ML-DFT (r2SCAN) gives CaAgMgZn2 (Imm2) an imaginary permittivity ε″ at 633 nm of 6.9.
ML-DFT (r2SCAN) gives cubic Au2GaTa (#216) an imaginary permittivity ε″ at 633 nm of 21.6.
ML-DFT (r2SCAN) predicts that tetragonal CaGaRu2Si (#107) has an imaginary permittivity ε″ at 633 nm of 16.1.
ML-DFT (r2SCAN) gives CoNi5Sn2 (Amm2) an imaginary permittivity ε″ at 633 nm of 18.0.
ML-DFT (r2SCAN) gives InRhIrSb (F-43m) an imaginary permittivity ε″ at 633 nm of 15.7.
ML-DFT (r2SCAN) gives Ba2Pd6AlSi (R-3m) an imaginary permittivity ε″ at 633 nm of 16.9.
ML-DFT (r2SCAN) predicts that FeRh5Co4 (P4/mmm) has an imaginary permittivity ε″ at 633 nm of 28.6.
ML-DFT (r2SCAN) predicts that tetragonal Au3InSi4Y3 (#108) has an imaginary permittivity ε″ at 633 nm of 21.9.
ML-DFT (r2SCAN) predicts that tetragonal Au2GaIn4Te (#123) has an imaginary permittivity ε″ at 633 nm of 24.0.
ML-DFT (r2SCAN) predicts that Mg2Ag9Ti4 (P-3m1) has an imaginary permittivity ε″ at 633 nm of 17.4.
ML-DFT (r2SCAN) gives orthorhombic Nb3P2Ta3 (#25) an imaginary permittivity ε″ at 633 nm of 28.9.
ML-DFT (r2SCAN) gives Ca3Cu4Ga2 (C2/m) an imaginary permittivity ε″ at 633 nm of 13.3.
ML-DFT (r2SCAN) gives orthorhombic B2HfOs (#62) an imaginary permittivity ε″ at 633 nm of 20.9.
ML-DFT (r2SCAN) predicts that Zr3AlSi2Ni3 (P4/mmm) has an imaginary permittivity ε″ at 633 nm of 21.7.
ML-DFT (r2SCAN) gives tetragonal Ca2Ge2Rh5Sn (#127) an imaginary permittivity ε″ at 633 nm of 17.2.
ML-DFT (r2SCAN) gives PdSe (Pm-3m) an imaginary permittivity ε″ at 633 nm of 13.9.
ML-DFT (r2SCAN) predicts that monoclinic AuPdPt2 (#10) has an imaginary permittivity ε″ at 633 nm of 18.4.
ML-DFT (r2SCAN) gives orthorhombic Au6Hg2Nb (#71) an imaginary permittivity ε″ at 633 nm of 23.2.
ML-DFT (r2SCAN) gives tetragonal Hf3Os2Sn2 (#139) an imaginary permittivity ε″ at 633 nm of 23.4.
ML-r2SCAN+rVV10 predicts that trigonal Si26Tl3 (#164) has an imaginary permittivity ε″ at 633 nm of 4.7.
ML-DFT (r2SCAN) predicts that Co3Ir (P-6m2) has an imaginary permittivity ε″ at 633 nm of 39.3.
ML-DFT (r2SCAN) gives Yb3Cu2Ga9 (Immm) an imaginary permittivity ε″ at 633 nm of 28.0.
ML-DFT (r2SCAN) predicts that Mg8NiZn2 (C2/m) has an imaginary permittivity ε″ at 633 nm of 25.9.
ML-DFT (r2SCAN) predicts that monoclinic AsAu3Ir2La6 (#12) has an imaginary permittivity ε″ at 633 nm of 11.3.